Q: What does ML-r²SCAN give for Ga2O3(1 1 -2) surface in #12 (from the bulk band edges)?
A: The IP is 7.75 eV.

Q: What does ML-r²SCAN give for La2BiO2(1 0 0) surface in #14 (from the bulk band edges)?
A: The IP is 3.18 eV.

Q: What does ML-r2SCAN+rVV10 give for In3Ge2Sb9Au2Se6O18(0 0 1) surface in #2 (from the bulk band edges)?
A: The IP is 5.64 eV.

Task: estimate the ML-HSE06 result for Ba3Mn2O7(1 0 0) surface in #139 (from the bulk band edges).
Answer: IP 4.97 eV

Task: estimate the ML-HSE06 result for the (001) surface of GaNbO4 in C2/m (from the bulk band edges).
Answer: IP 8.11 eV

Task: estimate the ML-HSE06 result for BaAgAs(10-11) surface in #194 (from the bulk band edges).
Answer: IP 2.34 eV

Q: What does ML-r2SCAN+rVV10 give for C9H7YO7(0 2 -3) surface in #2 (from the bulk band edges)?
A: The IP is 6.54 eV.

Q: What does ML-r²SCAN give for PdSc2O4(1 0 -2) surface in #14 (from the bulk band edges)?
A: The IP is 5.16 eV.

Q: What does ML-HSE06 give for La3ThO5N(0 0 1) surface in #11 (from the bulk band edges)?
A: The IP is 4.61 eV.

Q: What does ML-HSE06 give for K3AuPb4(0 1 1) surface in #59 (from the bulk band edges)?
A: The IP is 2.86 eV.

Q: What does ML-HSE06 give for ZrO2(0 1 0) surface in #61 (from the bulk band edges)?
A: The IP is 8.56 eV.

Q: What does ML-HSE06 give for Ba2SrIn2Se6(1 0 1) surface in #12 (from the bulk band edges)?
A: The IP is 5.43 eV.

Q: What does ML-HSE06 give for the (010) surface of AgAsS in Pnma (from the bulk band edges)?
A: The IP is 5.20 eV.

Task: estimate the ML-HSE06 result for Hf2TiO6(0 0 1) surface in #14 (from the bulk band edges).
Answer: IP 8.41 eV

Task: estimate the ML-HSE06 result for zircon-type YVO4(1 0 0) surface (from the bulk band edges).
Answer: IP 8.74 eV

Q: What does ML-r2SCAN+rVV10 give for P2Se3(0001) surface in #166 (from the bulk band edges)?
A: The IP is 5.06 eV.